These calculated values have been blurred a little, so none is exact.

Using approximate r²SCAN+rVV10 with HSE06 band edges, we find that the hole barrier for the WSSe monolayer (S side down)/Al(111) interface (remark: this method failed a lab check: a barrier's change between two contacts, against spectra) is about 1.4 eV.
The hole barrier obtained with approximate r²SCAN with HSE06 band edges for CoAl in contact with diamond(111) (remark: this method failed its lab check) is about 0.71 eV.
If you need the hole barrier for PdIn on AlGaAs2(001) (remark: this method failed a lab check: a barrier's change between two contacts on one III–V crystal; this method failed a lab check: a barrier's change between two nitrides or other such compounds on Si or Ge), approximate r²SCAN with HSE06 band edges gives about 0.75 eV.
What does approximate r²SCAN with HSE06 band edges give for the hole barrier of Nb3Te on Si(111) (remark: this method failed its lab check)? 0.27 eV.
Entry for ZrB₂ in contact with Ge(110) (remark: this method failed its lab check): approximate r²SCAN with HSE06 band edges hole barrier = about -0.04 eV.
Q: What is the approximate r²SCAN with HSE06 band edges hole barrier for Ca on GaSb(110) (remark: this method failed a lab check: a barrier's change between two contacts on one III–V crystal; this method failed a lab check: a barrier's change between two nitrides or other such compounds on Si or Ge)? A: about 0.52 eV.
What does approximate r²SCAN with HSE06 band edges give for the hole barrier of Pd₃Sn in contact with Si(100) (remark: this method failed its lab check)? 1.04 eV.
This section concerns bct In(101) on a cubic CaS(100) substrate (remark: this method failed a lab check: a barrier's change between two metals on one substrate), whose hole barrier in approximate r²SCAN+rVV10 with HSE06 band edges is 2.67 eV.
Checked the approximate r²SCAN+rVV10 with HSE06 band edges hole barrier for TaN(10-11) (P-6m2) on a rhombohedral SnSb₂Te₄(0001) substrate (remark: this method failed a lab check: a barrier's change between two metals on one substrate) and got 0.3 eV.
For Fm-3m Co2MnGe(110) on Cmc21 HfGeTe4(010) (remark: this method failed a lab check: a barrier's change between two metals on one substrate), the hole barrier expected from approximate r²SCAN+rVV10 with HSE06 band edges is about -0.03 eV.
For hexagonal AuSn(10-10) on a cubic VFeSb(100) substrate (remark: this method failed a lab check: a barrier's change between two metals on one substrate), the approximate r²SCAN+rVV10 with HSE06 band edges hole barrier is about 0.5 eV.
For the crystalline HfTaC₂–a-HfSiO₄ interface, interfacial oxygen 4.5 nm⁻² (remark: a learned potential made the glass; doubtful), we find the approximate r²SCAN with HSE06 band edges hole barrier to be about 4.36 eV.
For ZrMo2 on 6H-SiC(0001) (remark: this method failed its lab check), the hole barrier at the approximate r²SCAN with HSE06 band edges level of theory is about 1.96 eV.
